Estimated by a model fitted to DFT

When CuBS$_2$(110) covered by V$_3$B$_2$(100) is calculated with estimated r²SCAN+rVV10 (remark: this method failed a lab check: work of separation), the work of separation W$_{sep}$ is 2.6 J/m2.